Neural-network predictions for known or invented materials

Task: estimate the ML-r2SCAN result for the Ga_Mo–Mo_Ga double antisite in rhombohedral Ga6MoO12 (space group R-3, No. 148) (charge: 0).
Answer: defect formation energy E_form of a closely spaced antisite pair 1.0 eV

Q: What does ML-r2SCAN give for Zn and Ag on each other's sites in ZrAgZn11 (space group C2/m) (charge: 0)?
A: The defect formation energy E_form of a closely spaced antisite pair is 0.0 eV.

Task: estimate the ML-r2SCAN result for the Ga_In–In_Ga double antisite in tetragonal CaIn2Ga2 (space group I4/mmm, No. 139) (charge: 0).
Answer: defect formation energy E_form of a closely spaced antisite pair 0.2 eV

Task: estimate the ML-r2SCAN result for Pd and Hg on each other's sites in Pd2HgNiS4 (space group Pmn21) (charge: 0).
Answer: defect formation energy E_form of a closely spaced antisite pair 0.6 eV